Machine-learning estimates, not calculations

Calculations on C2/m TiO(20-1) on P6/mmm LaGa2(10-12) with ML-predicted r2SCAN+rVV10 yield a work of separation per unit area of 1.61 J/m².